Estimates, from a fitted model

Table. ML-estimated static relative permittivity.
LuMn2SbO6 is 16.8
Ba3NdTa3O12 is 32.0
MnCoAl4O8 is 9.1
BaFe2BeO5 is 16.0
Y0.8Sc0.2N is 65
Ba0.45Sr0.55TiO3 is 651
Cs3FeO3 is 10.8
Ba2ErNb0.94V0.06Ce0.018S6.04 is 32.6
Ta0.9Nb0.1AgO3 is 357
BaY2Si2S8 is 12.5
LiP3Te2O12 is 13.0
Na2Mo5O16 is 14.8
CaGd2O4 is 22.2
Ca4GdB3S10 (Cm) is 11.1
Li2TeF6 is 9.8
Pr0.3Er0.7CrO3 is 19.5
Lu2Zr4O11 is 20.4
RbTaN2 is 14.1
ZrAg2PdO4 is 15.0
TbTaSiO6 is 19.6
YCs6B3O9 is 8.8
LaCoN2O8 is 8.0
Sr3AsBSe3 is 12.1
InTeO4 is 14.9
FeSc2Se4 is 14.3
BiMgO3 is 21.4
Sr3Nb3HoO12 is 34.0
F4K2Se is 5.6
TiLi2CdO4 is 15.3
SrTi2FeO6 is 118
Sr2LaGd2NbO9 is 26.5
Sr2MgGe2S7 is 9.3